README: all listed values are machine-learned estimates of what the stated method would give and should not be cited as calculations or measurements. Some random noise has been added.

The ML-predicted HSE06 number for the E_b (positive if bound) for neutral pair from neutral constituents of an oxygen-site vacancy paired with a substitutional indium impurity at the nitrogen site in Si₂N₂O (Cmc2₁, No. 36) is 2.7 eV.
The ML-predicted HSE06 result for the defect-pair binding energy (all species neutral, positive for attraction) of one C atom in place of a host S atom as a nearest neighbour of a single Sc adatom in 1L WS2 is 3.2 eV.
ML-predicted HSE06 | a fluorine substitutional on selenium complexed with interstitial sodium in zinc selenide (ZnSe) | binding energy (positive if they attract) (between neutral defects) | 1.44 eV
The value we adopt for the ML-predicted HSE06 pair binding energy (neutral pair from neutral constituents, isolated defects minus complex) of a Co interstitial defect next to a Pt interstitial defect (Co$_{\mathrm{i}}$–Pt$_{\mathrm{i}}$) in baddeleyite (ZrO$_{2}$) is -0.5 eV.
Note that the ML-predicted HSE06 E_b (neutral defects, positive if bound) for a vacancy of La next to interstitial Co in hexagonal La2O3 (P-3m1) is about 6.2 eV.
